| Compound | Functional | Remark | Interfacial work of separation [J m-2] |
|---|---|---|---|
| Re(0001) on IrSi(010) (MnP structure) | ML-r²SCAN+rVV10 | this method failed a lab check | 4.62 |
| Ni(001) on MoB(110) (α-MoB structure) | ML-r²SCAN+rVV10 | this method failed a lab check | 4.44 |
| Cu3Au(111) in contact with HfSi(210) | ML-r²SCAN+rVV10 | this method failed a lab check | 2.84 |
| CoAl(110) in contact with Pt2Si(101) | ML-r²SCAN+rVV10 | this method failed a lab check | 3.14 |
| Mo(110) in contact with B-terminated VB2(0001) | ML-r²SCAN+rVV10 | this method failed a lab check | 5.70 |
| Cu3Au(111) in contact with Mo-terminated MoB2(0001) | ML-r²SCAN+rVV10 | this method failed a lab check | 3.90 |
| La(111) on CaO(110) (rock salt structure) | ML-r²SCAN+rVV10 | this method failed a lab check | 1.71 |
| Pt(111) on Zr-ended CaZrO3(010) (orthorhombic perovskite structure) | ML-r²SCAN+rVV10 | this method failed a lab check | 1.55 |
| TiAl(101) in contact with SrMoO4(112) | ML-r²SCAN+rVV10 | this method failed a lab check | 1.46 |
| CuZn(110) in contact with HfGeO4(001) | ML-r²SCAN+rVV10 | this method failed a lab check | 0.70 |
| Pt(111) in contact with TaSi2(0001) | ML-r²SCAN+rVV10 | this method failed a lab check | 5.23 |
| Tl(0001) in contact with LiCl(110) | ML-r²SCAN+rVV10 | this method failed a lab check | 0.28 |
| K(110) in contact with Sr2TiO4(001) | ML-r²SCAN+rVV10 | this method failed a lab check | 0.37 |
| Cu3Au(111) in contact with Sc-terminated ScB2(0001) | ML-r²SCAN+rVV10 | this method failed a lab check | 3.52 |
| Pt(001) in contact with rock salt-type TaN(110) | ML-r²SCAN+rVV10 | this method failed a lab check | 4.87 |
| Zn(0001) in contact with BeO(10−10) | ML-r²SCAN+rVV10 | this method failed a lab check | 0.42 |
| Hf(0001) in contact with YOF(0001) | ML-r²SCAN+rVV10 | this method failed a lab check | 0.79 |
| CuAu(101) in contact with RuB2(110) | ML-r²SCAN+rVV10 | this method failed a lab check | 2.91 |
| Bi(0001) in contact with Mo2C(101) | ML-r²SCAN+rVV10 | this method failed a lab check | 1.73 |
| CoAl(110) in contact with WO2(100) | ML-r²SCAN+rVV10 | this method failed a lab check | 2.04 |
| In(101) on Ta3N5(011) (pseudobrookite structure) | ML-r²SCAN+rVV10 | this method failed a lab check | 0.82 |
| Pt3Sn(111) on TiSi-ended Ti5Si3(0001) (Mn5Si3 structure) | ML-r²SCAN+rVV10 | this method failed a lab check | 3.77 |
| Pd(001) in contact with CdF2(110) | ML-r²SCAN+rVV10 | this method failed a lab check | 1.13 |
| Pd(111) in contact with Ta2Si(112) | ML-r²SCAN+rVV10 | this method failed a lab check | 4.83 |